Task: estimate the ML model of the study of a defect (r2SCAN, against HSE06's band edges, with one trapped carrier's self-interaction removed) result for Li_Be in Be2GaPN4 [Pmn21] (remark: further charges may be stable).
Answer: defect's formation energy in mid-gap, under the growth that favours it 0.32 eV

Task: estimate the ML-r2SCAN+rVV10 with HSE06 band edges result for O on As's site in K3Ag3As2 [R-3m] (in the growth that favours it most) (remark: further charges may be stable).
Answer: formation energy with Fermi level in mid gap 1.93 eV